{"formula": "Sc3VMo3O12", "sg": "Cm", "xc": "ML-DFT (r2SCAN)", "high-frequency dielectric constant": 6.9}
{"formula": "ZnPbO3", "sg": "R3c", "xc": "ML-DFT (r2SCAN)", "high-frequency dielectric constant": 6.9}
{"formula": "K2V3O8 fresnoite", "xc": "ML-r2SCAN+U and HSE06", "high-frequency dielectric constant": 3.2}
{"formula": "MgFeO2", "sg": "P2_1/c", "xc": "ML-HSE06, on the structure from r2SCAN+U", "optical dielectric constant ε_∞ calculated with HSE06": 3.9}
{"formula": "TlNa(SeO4)2", "sg": "C2/m", "xc": "ML-hybrid DFT (HSE06)", "high-frequency dielectric constant": 2.9}
{"formula": "CsH", "sg": "Pm-3m", "xc": "ML-DFT (r2SCAN)", "r2SCAN high-frequency relative permittivity": 3.1}
{"formula": "YLa3N4", "sg": "Cm", "xc": "ML-DFT (r2SCAN)", "r2SCAN high-frequency relative permittivity": 7.3}
{"formula": "MoBr4", "sg": "P212121", "xc": "ML-DFT (r2SCAN)", "r2SCAN high-frequency relative permittivity": 5.3}
{"formula": "Y2In4Ru6O21", "sg": "P2_1", "xc": "ML-PBEsol+U", "high-frequency dielectric constant": 10}
{"formula": "Sr2Nb2GaSb3O14", "sg": "P1", "xc": "ML-DFT (r2SCAN)", "high-frequency dielectric constant": 4.5}
{"formula": "GdLuYBO6", "sg": "P-1", "xc": "ML-hybrid DFT (HSE06)", "high-frequency dielectric constant": 3.6}
{"formula": "YNb3O6", "sg": "P6_322", "xc": "ML-DFT (r2SCAN)", "r2SCAN high-frequency relative permittivity": 9}
{"formula": "AgAuO2", "sg": "P21/c", "xc": "ML-DFT (r2SCAN)", "r2SCAN high-frequency relative permittivity": 8}
{"formula": "CaAlSiH", "sg": "P3m1", "xc": "ML-DFT (r2SCAN)", "r2SCAN high-frequency relative permittivity": 12}
{"formula": "Ca5MnS6", "sg": "C2/m", "xc": "ML-hybrid DFT (HSE06)", "high-frequency dielectric constant": 4.8}
{"formula": "CaLaGaO4", "sg": "I4mm", "xc": "ML-DFT (r2SCAN)", "high-frequency dielectric constant": 4.2}
{"formula": "Te3H4Se2S6O24", "sg": "P-1", "xc": "ML-hybrid DFT (HSE06)", "high-frequency dielectric constant": 3.1}
{"formula": "Sb2AsS6", "sg": "Pnn2", "xc": "ML-r2SCANh", "high-frequency dielectric constant": 9}
{"formula": "NaPbF3", "sg": "Pna2_1", "xc": "ML-DFT (r2SCAN)", "high-frequency dielectric constant": 2.7}
{"formula": "CsSc3O5", "sg": "R32", "xc": "ML-DFT (r2SCAN)", "high-frequency dielectric constant": 3.9}
{"formula": "Na4TeO5", "sg": "P-1", "xc": "ML-DFT (r2SCAN)", "r2SCAN high-frequency relative permittivity": 2.9}
{"formula": "SmZnAsO", "sg": "R-3m", "xc": "ML-hybrid DFT (HSE06)", "high-frequency dielectric constant": 8}
{"formula": "Na5AuP2", "sg": "P6_3/mmc", "xc": "ML-DFT (r2SCAN)", "high-frequency dielectric constant": 6.4}
{"formula": "KNa7Pb2O7", "sg": "P2_1/c", "xc": "ML-hybrid DFT (HSE06)", "high-frequency dielectric constant": 3.4}